A fitted model's guesses for real and hypothetical materials (not calculations):

## orthorhombic Sr8Mo3PbS16 in Pnma, orthorhombic
ML-r2SCAN+rVV10 results
shear modulus: 22 GPa

## rhombohedral O2Cu3P in R-3m, rhombohedral
ML-r2SCAN results
shear modulus: 21 GPa